Estimates from a network trained on simulations for real and hypothetical materials.

Compound, Space group, System, Theory, Remark, Result
ordered Zr0.75Ti0.25O2, I-42m, -, ML-r2SCANh, -, static dielectric constant 38.9
MnGa2Si2B2F2, P3m1, -, ML-r2SCAN, -, predicted band gap E_g 0.00 eV
Al2CaO6Pt, Pm, 300 K, ML-r2SCAN, -, isotopically pure lattice thermal conductivity 13.8 W/(m K)
"a-Sb–Te–Se (59 at.% Sb, 13 at.% Te and 28 at.% Se)", -, -, ML-r2SCAN+rVV10, a learned potential made the glass, mass density (ρ) 5.77 g cm⁻³
Cs7Mo3NaO18Sb2, Pnma, -, ML-r2SCAN, -, predicted band gap E_g 4.06 eV
"a-Ge–Si–Se (31 at.% Ge, 26 at.% Si and 43 at.% Se)", -, -, ML-r2SCAN+D3, a learned potential made the glass, predicted energy gap excluding band tails 1.50 eV
P6/mmm VB2(10-11) on Pnnm InS(100), -, -, ML-r2SCAN+rVV10 with HSE06 band edges, this method failed a lab check, n-type Schottky barrier height -0.04 eV
Se impurity in Cu at T = 750 K, -, -, ML-r2SCAN, -, free energy of grain boundary segregation -0.79 eV
CdS(0001) contacted by α-FeSi2, -, -, ML-r2SCAN, -, specific interfacial energy 1.47 J/m2
As2S7Sr10, P21/c, (120) facet, ML-r2SCAN+rVV10, -, IP 3.19 eV
Rb2Li4VSbS8, P-42m, -, ML-r2SCAN+rVV10, -, hole effective mass m_p* 2.23 m_0
Sb impurity in Cu at T = 650 K, -, -, ML-r2SCAN, -, free energy of grain boundary segregation -0.72 eV